Surrogate-model predictions

ML-r²SCAN+rVV10 gives P42/mnm RuO2(101)/P63/mmc BaAgP(0001) (remark: this method failed a lab check: work of separation) a work of separation of 1.1 J/m². ML-r²SCAN+rVV10 gives I4/mmm K2HgO2(001)/P4/nmm CaHI(001) a work of separation of 0.2 J/m².